{"compound": "Si(001) contacted by VH2, with Pt segregated at the interface", "method": "ML-DFT (r2SCAN)", "interface energy [J/m²]": 0.73}
{"compound": "monolayer SnSe on Au(110)", "method": "ML-r2SCAN+rVV10 with HSE06 band edges", "remark": "this method failed a lab check", "electron barrier [eV]": 0.79}
{"compound": "cubic NaF(100)/rhombohedral perovskite CsGeI3(11-20) interface", "method": "ML-r2SCAN+rVV10", "remark": "this method failed a lab check", "work of separation [J/m²]": 0.12}
{"compound": "cadmium tin telluride (Cd15SnTe16)", "space_group": "I-43m", "system": "one tin and one cadmium atom with their lattice sites swapped, charge: 0", "method": "ML-DFT (r2SCAN)", "energy to exchange two nearby atoms [eV]": 0.33}
{"compound": "La2Cu2GeIr2Rh", "space_group": "P-3m1", "method": "ML-DFT (r2SCAN)", "resistivity at 300 K [μΩ cm]": 37.7}
{"compound": "Ba2Zn(BO3)2", "space_group": "C2/m", "system": "Y_Ba defect", "method": "an ML model of the study of a defect (r2SCAN, against HSE06's band edges)", "remark": "further charges may be stable", "defect's formation energy in mid-gap, under the growth that favours it [eV]": 0.97}
{"compound": "calcium hafnium sulfide (Ca2HfS4)", "space_group": "I4/mmm", "method": "ML-vdW-DF3-opt2", "formation energy [eV/atom]": -1.92}
{"compound": "AgCuZnSnTe4", "space_group": "I-4", "system": "Cr_Sn defect", "method": "ML-hybrid DFT (HSE06)", "remark": "further charges may be stable", "transition level above valence band (0/-1) [eV]": 0.19}
{"compound": "cubic TaN(100) on top of triclinic CaGe2O5(010)", "method": "ML-r2SCAN+rVV10 with HSE06 band edges", "remark": "this method failed a lab check", "electron barrier [eV]": 0.50}
{"compound": "Cs5Li3Mo4O16", "space_group": "P1", "system": "interstitial Li", "method": "ML-hybrid DFT (HSE06)", "remark": "further charges may be stable", "transition level above valence band (+1/0) [eV]": 4.74}
{"compound": "Sr4Li3CuSb2As2", "space_group": "I4/mmm", "method": "ML-r2SCAN+rVV10", "electron effective mass [m_e]": 0.43}
{"compound": "MgMn2Si2O7·H2O", "space_group": "Aea2", "system": "one magnesium and one manganese atom with their lattice sites swapped, charge: 0", "method": "ML-DFT (r2SCAN)", "energy to exchange two nearby atoms [eV]": 0.07}